{"formula": "trigonal Sr2SnSe3 (0001) surface", "sg": "P-3m1, no. 164", "xc": "ML-r2SCAN", "valence band maximum below the vacuum level [eV]": 5.2}